Neural-network predictions for real and hypothetical materials:

When C7H3Br2NO (P-1) is calculated with ML-r²SCAN+rVV10, the predicted band gap is 2.65 eV.
We ran ML-r2SCAN meta-GGA on Y15Bi16InO48 (R3) and found that its predicted band gap is 3.42 eV.